Surrogate-model predictions for materials that may not exist (not calculations):

Formula, Symmetry, Theory, Best-axis ρλ [×10⁻¹⁶ Ω m²]
AlAgCa2, P21/m, ML-r2SCAN meta-GGA, 12.3
Mn5Nb4Hf, P4/mmm, ML-r2SCAN meta-GGA, 13.9
ZnIn5Ag4, P4/mmm, ML-r2SCAN meta-GGA, 9.4
Mn2U3CeCs4S12, P-3m1, ML-r2SCAN+rVV10, 208
VBiSe4, Cm, ML-r2SCAN+rVV10, 82
Sr2CuGa, P21/m, ML-r2SCAN meta-GGA, 16.2
Zr3AsSe3, P21/m, ML-r2SCAN meta-GGA, 16.6
GaIn2Al2Mg3, R3m, ML-r2SCAN meta-GGA, 10.2
PdNiIn4Y3, P6/mmm, ML-r2SCAN meta-GGA, 17.1
SbS2O8, P-3m1, ML-r2SCAN+rVV10, 30.8
IrCo2Zr2, Immm, ML-r2SCAN meta-GGA, 11.9
Ru2NiZr3, P4/mmm, ML-r2SCAN meta-GGA, 17.9
Pt12PdCr3, P4/mmm, ML-r2SCAN meta-GGA, 7.2
GaPtMn4, Cmmm, ML-r2SCAN meta-GGA, 11.7
LaSrGe2, Cmcm, ML-r2SCAN meta-GGA, 32.2
GaInCr2Fe2Ti2, P-4m2, ML-r2SCAN meta-GGA, 19.1
Rh2Yb, I41/amd, ML-r2SCAN meta-GGA, 11.8
Sn5Mg4, I4/mmm, ML-r2SCAN meta-GGA, 10.1
La4Sb2Ge, P21/m, ML-r2SCAN meta-GGA, 41.4
FeAl6MgCa, P4/mmm, ML-r2SCAN meta-GGA, 17.3
Ga2ZnAu4Ni, P4/mmm, ML-r2SCAN meta-GGA, 8.7
AlMnVC, P-3m1, ML-r2SCAN meta-GGA, 12.7
In7AuLa2, P4mm, ML-r2SCAN meta-GGA, 31.0
MgTi4C3N2, C2/m, ML-r2SCAN meta-GGA, 26.4
Ga2Cu3Zr, P6/mmm, ML-r2SCAN meta-GGA, 11.5
SnCoZnTi3Hf, Pmmm, ML-r2SCAN meta-GGA, 17.4
GaFe4V, Cmmm, ML-r2SCAN meta-GGA, 10.9
Ga6Ni5Fe, Immm, ML-r2SCAN meta-GGA, 11.7
Ni3PdLa2Si4, P-4m2, ML-r2SCAN meta-GGA, 10.2
PtRh9W2, P4/mmm, ML-r2SCAN meta-GGA, 7.4
Mn2GaNi6Ge2, P1, ML-r2SCAN meta-GGA, 14.3
Cu3Sb4, C2/m, ML-r2SCAN meta-GGA, 9.6